| Compound | Symmetry | System | Functional | Result |
|---|---|---|---|---|
| SnCa2In | P4/mmm | - | ML-r²SCAN | mean imaginary part of the interband dielectric function from 800 to 2500 nm 23.1 |
| Ba2GeTe2S2 | P2_1/m | 300 K | ML-r2SCAN+rVV10 | κph ∥ c 1.16 W/m-K |
| Y2SnTe | R3m | - | ML-r²SCAN | energy of the lowest-lying plasmon 14.5 eV |
| RuYLa2Ca | P4/mmm | - | ML-r²SCAN | imaginary part of the interband dielectric function at 0.5 eV 61 |
| Pa2Sr3PoO9 | P2_1/m | - | ML-r2SCAN shifted to the HSE06 gap | long-wavelength refractive index 2.14 |
| Pt11MoSn4Mn4 | Pm | - | ML-r²SCAN | imaginary part of the interband dielectric function at 1.25 eV 33.5 |
| Mo3Sn4Nb5Np | Imma | - | ML-r²SCAN | Young's modulus E 173 GPa |
| ZnS0.75Se0.25/In0.375Al0.625P on In0.375Ga0.625As(001) | - | - | ML-HSE06 with spin–orbit coupling | predicted band gap Eg of ZnS0.75Se0.25 2.06 eV |
| ordered ScTe0.5S0.5 | R-3m | - | ML-r²SCAN | inverse volume compressibility 84 GPa |
| Na4TiZn2Sn3Pt2 | Ima2 | - | ML-r²SCAN | unscreened Drude plasma frequency ħω_p 2.21 eV |
| Ru4Ir2Al2MgCa6 | Imm2 | - | ML-r²SCAN | imaginary part of the interband dielectric function at 5 eV 4.61 |
| In3Ag2Y | Immm | - | ML-r²SCAN | largest principal value of ωp 4.87 eV |